Properties predicted by machine learning for real and hypothetical materials (not simulated directly).

ML-r2SCAN meta-GGA run on LaRhS3 (space group P21/c) finished: effective mass (holes) = 1.11 m_0
ML-r2SCAN+rVV10 run on C7H8Br2Pd (space group Pnma) finished: effective mass (holes) = 3.8 m_0
ML-r2SCAN+rVV10 run on CdCu2ThCl8 (space group P1) finished: effective mass (holes) = 10.7 m_0
ML-r2SCAN meta-GGA run on Ca2BeP2 (space group Cmc21) finished: effective mass (holes) = 0.51 m_0
ML-r2SCAN+rVV10 run on Cs5AuBr4 (space group C2/m) finished: effective mass (holes) = 3.7 m_0
ML-r2SCAN meta-GGA run on Cu2ZnSiSe2S2 (space group P21/c) finished: effective mass (holes) = 1.00 m_0
ML-r2SCAN+rVV10 run on Tl2ZnCl4 (space group P21/m) finished: effective mass (holes) = 1.37 m_0
ML-r2SCAN meta-GGA run on MgBi2GeO6 (space group Fmm2) finished: effective mass (holes) = 1.80 m_0
ML-r2SCAN+rVV10 run on Ca2CdCl6 (space group I-42d) finished: effective mass (holes) = 4.2 m_0
ML-r2SCAN+rVV10 run on KRb2ScGe2Cl12 (space group P312) finished: effective mass (holes) = 24.0 m_0
ML-r2SCAN+U+rVV10 run on Cd2MnCl6 (space group C2/c) finished: effective mass (holes) = 5.6 m_0
ML-r2SCAN meta-GGA run on Yb4Sc6Al5F45 (space group P1) finished: effective mass (holes) = 47 m_0
ML-r2SCAN meta-GGA run on CsAu(IO3)4 (space group P1) finished: effective mass (holes) = 10.2 m_0
ML-r2SCAN meta-GGA run on BaTa2O6 (space group Pbam) finished: effective mass (holes) = 2.29 m_0
ML-r2SCAN+U run on Na2NiMnO4 (space group Pmma) finished: effective mass (holes) = 2.65 m_0
ML-r2SCAN+rVV10, without spin-orbit coupling, averaged at 300 K, over all directions run on NaGaTe2 (space group C2/c) finished: average effective mass of holes = 0.75 m_0